Estimated by a model fitted to DFT

We ran surrogate HSE06 on Ba on Si's site next to a vacancy of C in 4H-SiC (P63mc) (remark: shallow levels aren't counted) and found that its transition level above valence band (+2/+1) is 0.47 eV.
When a fluorine–lithium defect pair (F_O–Li_In) in c-indium(III) oxide is calculated with surrogate HSE06, the binding energy (positive if they attract) (F_O(+1) + Li_In(+1) → F_O–Li_In(+2)) is 0.33 eV.